Estimates, from a fitted model

compound | ML-estimated mean atomic volume [Å³/atom]
Na2NiVO4F | 12.45
Rb2.31Yb2Cu1.69Se5 | 26.9
K0.95Rb0.05GdP4O12 | 13.40
Pb0.3Bi0.5Te0.7Co0.5O3 | 15.06
Cs2H18SO9 | 10.95
CuAsS6N4O2F6 | 16.91
CeTl5Fe2Br12O24 | 19.03
YbAu3Sn7 | 24.2
C3H12S4Cs2 | 15.63
BaNa3B5O10 | 11.99
K3ScIn2O8 | 15.36
K3DyTi2O7 | 15.67
Rb2Nb3Br9 | 29.6
InSeF | 21.3
monoclinic AlBrCl6 [P21] | 29.2
Rb2Ga2GeSe6 [Cc] | 29.5